Properties predicted by machine learning for known or invented materials (not calculations).

HfCu6Al6 (space group Immm)
functional: ML-r2SCAN
K/G: 1.58

SrLa2Te4 (space group Cmcm)
functional: ML-r²SCAN+rVV10
K/G: 2.72